Predictions of a model fitted to DFT (not first-principles results).

When C19H15F3Fr2 [P-1] is calculated with ML-r2SCAN+rVV10, the hole effective mass is 11 m0.